Estimated by a model fitted to DFT

ML-predicted r²SCAN+rVV10 run on I4/mcm Ta₂B(001)/P6₃/m PrBr₃(10-11) interface (remark: this method failed a lab check: work of separation) finished: work of separation = 1.13 J/m²
ML-predicted r²SCAN+rVV10 run on P6₃/mmc Ta₂AlC(0001)/Fm-3m CdF₂(111) interface (remark: this method failed a lab check: work of separation) finished: work of separation = 2.08 J/m²
ML-predicted r²SCAN+rVV10 run on I4₁/amd Sn(110)/P6₃/mmc Tl(0001) interface finished: work of separation = 1.03 J/m²
ML-predicted r²SCAN+rVV10 run on CuAu(101)/ZnTiO₃(10−14) interface (remark: this method failed a lab check: a work of adhesion's change between two substrates) finished: work of separation = 1.02 J/m²